crystal, space group, method, resistivity at 300 K [μΩ cm]
Y3Sc3In2N2, P-42m, ML-r2SCAN, 42.0